Rough figures, taken from calculations and perturbed at random

With approximate HSE06, we obtain for the P-Al pair (P_{N}–Al_{Ga}) in wurtzite GaN a binding energy (positive if they attract) (Al_Ga(0) + P_N(+1) → Al_Ga–P_N(+1)) of 0.25 eV.